Task: estimate the ML-DD-RSH-CAM result for substitutional F on the S site (F(S)) in Al4(P2S6)3 (space group C2) (remark: further charges may be stable).
Answer: transition level above valence band (+1/0) 1.64 eV